- Sr$_{2}$BaCs$_{6}$Po$_{2}$Te$_{4}$ [Ibam]: ML-r2SCAN+D4 elastic modulus 14 GPa
- AuRu$_{3}$Co$_{3}$In$_{3}$Hf$_{2}$ [P3m1]: ML-r2SCAN longitudinal wave velocity 4.6 km/s
- Ni$_{9}$CaP$_{5}$ [P6$_{3}$/mmc]: ML-r2SCAN Re(ε) at 633 nm 1
- Ru$_{3}$MnV$_{2}$ [P4/mmm]: ML-r2SCAN Im ε$_{inter}$ at ħω = 1.25 eV 42
- Sn$_{4}$Ti$_{11}$PSe$_{2}$S$_{3}$ [P3m1]: ML-r2SCAN plasma frequency along the direction where it is lowest 1.5 eV
- ReCo$_{2}$ZrC$_{2}$ [C2/m]: ML-r2SCAN single-crystal elastic constant C12 167 GPa
- AuNiSc$_{2}$C [P4/mmm]: ML-r2SCAN lowest principal unscreened plasma frequency 4.0 eV
- elemental selenium (Se) [P3$_{1}$21], N substitutional, in the growth regime where the defect forms most readily: ML-r2SCAN+rVV10 with HSE06 band edges (remark: further charges may be stable) energy of formation for net charge -1 with the electron chemical potential at the VBM 4.2 eV